Surrogate-model predictions

chromium aluminum carbide (0001) grown on BaCu₂O₂ (100) by ML-predicted r2SCAN+rVV10 (remark: this method failed a lab check: work of separation) -> work of interfacial separation 1.87 J m-2
I4/mmm MoSi2(110) on Pm-3m NiAl(110) by ML-predicted r2SCAN+rVV10 -> work of interfacial separation 3.5 J m-2